Estimates, from a fitted model

Columns: ML-estimated high-frequency dielectric constant; ML-estimated thermal conductivity [W/(m K)]; ML-estimated melting point [K]; ML-estimated fundamental band gap [eV]
Ca3.1Dy0.9Bi3: 13, 1.18, 1600, 0.30
CdCr1.94W0.06S4: 7.3, 4.18, 1600, 1.57
Ni1 O4 Y2: 4.3, 3.62, 2200, 3.39
H1 O2 Rb3: 2.7, 1.33, 720, 3.63
Hg2 O4 Si1: 4.0, 2.37, 1000, 3.30
As1 Rb3 Se3: 3.9, 0.67, 850, 2.28
Al0.64In0.13Ga0.23Bi0.04N0.96: 4.8, 9.6, 2000, 3.29
Al4 Ba6 La1 P9: 8.0, 1.03, 1700, 1.41
Fe1 K1 Mo2 O8: 3.7, 2.67, 1200, 2.23
Be1 P2 Sn1: 9, 19.3, 1400, 1.63
LiGeSbO5: 3.2, 4.99, 1600, 4.49
Zn0.8Fe0.2S: 5.5, 4.49, 1600, 2.63
La1 O2: 4.2, 6.0, 2500, 4.47
Ag3VSe4: 6.3, 0.75, 940, 1.06
Be1 Cr2 S4: 7.7, 4.92, 1700, 1.53
K9 Mn3 O26 Pb1 Se3: 3.3, 1.40, 790, 1.89